Estimated by a model fitted to DFT

a nickel (100) (Fm3̄m)/platinum silicide (101) (Pnma) stack was studied in surrogate r²SCAN+rVV10, where its work of separation equals 3.71 J/m².

a tantalum (110) (Im3̄m)/Pt₃Si (111̄) (C2/m) stack was studied in surrogate r²SCAN+rVV10, where its work of separation equals 5.19 J/m².

a TaNi₂ (112) (I4/mmm)/copper (111) (Fm3̄m) stack was studied in surrogate r²SCAN+rVV10, where its work of separation equals 3.48 J/m².

P63/mmc Pt2B(0001) on Im-3m Mo(111) was studied in surrogate r²SCAN+rVV10, where its work of separation equals 4.25 J/m².

an indium fluoride (112̄0) (R3̄c)/tin dioxide (110) (P4₂/mnm) stack was studied in surrogate r²SCAN+rVV10, where its work of separation equals 1.59 J/m².

Within surrogate r²SCAN+rVV10, a MgPd (100) (Pm3̄m)/V₂GaC (101̄0) (P6₃/mmc) stack is found to have a work of separation of 2.12 J/m².

Within surrogate r²SCAN+rVV10, the copper (111)/titanium monosilicide (110) (FeB type) interface (remark: this method has passed no lab check, and failed one on pairs that react) is found to have a work of separation of 2.71 J/m².

Within surrogate r²SCAN+rVV10, a Pt₃Ge₂ (100) (Pnma)/cobalt aluminide (110) (Pm3̄m) stack is found to have a work of separation of 3.45 J/m².

a tantalum disilicide (101̄1) (P6₄22)/zirconium diboride (101̄1) (P6/mmm) stack was studied in surrogate r²SCAN+rVV10, where its work of separation equals 3.21 J/m².

Within surrogate r²SCAN+rVV10, Fm-3m Ag(110) on R-3m NaLuS2(10-14) (remark: this method failed a lab check: work of separation) is found to have a work of separation of 0.93 J/m².

Within surrogate r²SCAN+rVV10, I4/mmm Y2BiO2(101) on Im-3m Fe(110) is found to have a work of separation of 1.72 J/m².

Within surrogate r²SCAN+rVV10, a lanthanum (0001) (P6₃/mmc)/argon (111) (Fm3̄m) stack (remark: this method failed a lab check: work of separation) is found to have a work of separation of 0.13 J/m².